Machine-learning estimates, not calculations

Within ML-estimated r²SCAN+rVV10, ZrGe(001) on Y3TaO7(010) (remark: this method failed a lab check: work of separation) is found to have a work of separation of 1.42 J m⁻².
NiSi(001) on rhombohedral Ga2O3(0001) was studied in ML-estimated r²SCAN+rVV10 (remark: this method failed a lab check: work of separation), where its work of separation equals 1.77 J m⁻².
Within ML-estimated r²SCAN+rVV10, Cr2AlC(0001) on Pb2ZrTiO6(110) [perovskite (100)] (remark: this method failed a lab check: work of separation) is found to have a work of separation of 1.94 J m⁻².
TmTl(111) on ZrB2(10-11) was studied in ML-estimated r²SCAN+rVV10, where its work of separation equals 2.51 J m⁻².